Output of a DFT surrogate for known or invented materials (not first-principles results):

## Sc3MoS4O16 in P312, No. 149, at a temperature of 300 K
ML-r²SCAN+U results
lattice thermal conductivity without isotope scattering: 2.74 W/(m·K)